Estimates for ideal, clean interfaces

1. Pt3Sn(111) bonded to Ta2B(101) (CuAl2 type): estimated r2SCAN+rVV10 (remark: this method has passed no lab check, and failed one on pairs that react) work of separation 4.4 J/m²
2. P4/mmm TiAlN2(001) [rock salt (100)] on P41212 Ti5Si4(001): estimated r2SCAN+rVV10 work of separation 3 J/m²
3. Sm(0001) (P6_3/mmc)/TiSi2(021) (Cmcm) junction: estimated r2SCAN+rVV10 work of separation 3 J/m²
4. Co2FeSi(111) (Fm-3m)/NiF2(100) (P4_2/mnm) junction: estimated r2SCAN+rVV10 (remark: this method failed a lab check: work of separation) work of separation 0.8 J/m²
5. Pbam Y4C5(110) on Fm-3m Pb(100): estimated r2SCAN+rVV10 work of separation 1.4 J/m²
6. Im-3m Mo(111) on Pnma MgB4(100): estimated r2SCAN+rVV10 (remark: this method failed a lab check: work of separation) work of separation 3.4 J/m²
7. Ni3C(01-12) (R-3c)/Fe(110) (Im-3m) junction: estimated r2SCAN+rVV10 work of separation 4.2 J/m²
8. Fe3Al2Si4(001) (Cmcm)/HfS2(0001) (P-3m1) junction: estimated r2SCAN+rVV10 (remark: this method failed a lab check: work of separation) work of separation 1.3 J/m²
9. Ni3C(10-14) (R-3c)/LiGa(100) (Fd-3m) junction: estimated r2SCAN+rVV10 work of separation 3.3 J/m²
10. Fm-3m PtSn2(110) on P4/mbm Nb3B2(110): estimated r2SCAN+rVV10 work of separation 3.3 J/m²
11. TiN(100) (Fm-3m)/GdNbO4(110) (C2/c) junction: estimated r2SCAN+rVV10 (remark: this method failed a lab check: work of separation) work of separation 1.2 J/m²
12. KO(010) (Cmce)/AgAlTe2(101) (I-42d) junction: estimated r2SCAN+rVV10 work of separation 0.4 J/m²
13. Cu(110) (Fm-3m)/CuTe(001) (Pmmn) junction: estimated r2SCAN+rVV10 work of separation 1.2 J/m²
14. NbRuSb(110) (F-43m)/FeSi(110) (P2_13) junction: estimated r2SCAN+rVV10 work of separation 4.2 J/m²
15. Nb(110) bonded to Na2O(111) (antifluorite type): estimated r2SCAN+rVV10 (remark: this method failed a lab check: a work of adhesion's change between two substrates) work of separation 0.4 J/m²
16. V(111) (Im-3m)/ZrSi2(021) (Cmcm) junction: estimated r2SCAN+rVV10 work of separation 4.5 J/m²
17. Pm-3m TbZn(100) on Fm-3m Th(111): estimated r2SCAN+rVV10 work of separation 2.5 J/m²
18. I41/amd Sn(101) on P63/mmc Pr(0001): estimated r2SCAN+rVV10 work of separation 2.3 J/m²
19. Ir2Si(001) (Pnma)/ZrMo2(110) (Fd-3m) junction: estimated r2SCAN+rVV10 work of separation 5.3 J/m²
20. TmTl(111) (Pm-3m)/NbSb2(001) (C2/m) junction: estimated r2SCAN+rVV10 work of separation 2.5 J/m²
21. K(111) (Im-3m)/TiSi(001) (Pnma) junction: estimated r2SCAN+rVV10 work of separation 0.9 J/m²
22. P4/nmm SnO(001) on Pm-3m CsPbCl3(100): estimated r2SCAN+rVV10 work of separation 0.3 J/m²
23. BaSnO3(100) (Pm-3m)/LaOF(001) (P4/nmm) junction: estimated r2SCAN+rVV10 work of separation 2 J/m²
24. CrB4(100) (Pnnm)/CdSiAs2(101) (I-42d) junction: estimated r2SCAN+rVV10 (remark: this method failed a lab check: work of separation) work of separation 2.4 J/m²
25. AgGaS2(101) (I-42d)/ScAlCO(10-11) (R-3m) junction: estimated r2SCAN+rVV10 work of separation 1.6 J/m²
26. Ir(001) on MgB2(10−11) (aluminium diboride structure): estimated r2SCAN+rVV10 (remark: this method has passed no lab check, and failed one on pairs that react) work of separation 4.6 J/m²
27. Cr3C2(101) (Pnma)/FeCo(110) (Pm-3m) junction: estimated r2SCAN+rVV10 work of separation 4.7 J/m²
28. P213 ZrOS(110) on Pm-3m Ca3SnO(110): estimated r2SCAN+rVV10 work of separation 1.2 J/m²
29. R-3 BaSnF6(11-20) on Fm-3m CaF2(110): estimated r2SCAN+rVV10 work of separation 0.4 J/m²
30. Fe3C(010) (Pnma)/Ta2C(10-10) (P-3m1) junction: estimated r2SCAN+rVV10 work of separation 5.6 J/m²
31. V3S(110) (I-42m)/Nb5B6(010) (Cmmm) junction: estimated r2SCAN+rVV10 work of separation 5 J/m²
32. ZrH2(101) (I4/mmm)/SiSe2(010) (Ibam) junction: estimated r2SCAN+rVV10 (remark: this method failed a lab check: work of separation) work of separation 0.6 J/m²